# Approximate values from a learned model

Formula  Functional  Remark  Young modulus [GPa]
amorphous B43H23N34 at 2.744 g/cm³  ML-r2SCAN+rVV10  a learned potential made the glass  439
a-Ga₃₂.₇Al₅.₇Mg₂O₅₉.₆  ML-r2SCAN+rVV10  a learned potential made the glass  121